Machine-learning estimates, not calculations

α-quartz SiO2, Fe_Si-P_O pair by ML-HSE06 -> binding energy associated with Fe_Si(-1) + P_O(+1) → Fe_Si–P_O(0) 2.48 eV
bulk 2H-MoS2, Sr_Mo-Sr_Mo complex by estimated HSE06 -> Fermi-level-dependent binding energy at the conduction band's bottom -0.74 eV
bixbyite In2O3 (Ia-3), interstitial Fe and the Al-on-In substitution on neighbouring sites by ML-HSE06 -> energy lowering upon pairing, Al_In(0) + Fe_i(+1) → Al_In–Fe_i(+1) 0.37 eV
3C-SiC (F-43m), extra H atom between lattice sites as a nearest neighbour of an extra Li atom between lattice sites by surrogate HSE06 -> fixed-charge binding energy (q = +2) -0.11 eV